Output of a DFT surrogate for real and hypothetical materials.

Task: estimate the ML-r²SCAN+U shifted to the HSE06 gap result for SrLaAlVO6 [I-4].
Answer: refractive index at 589 nm 2.19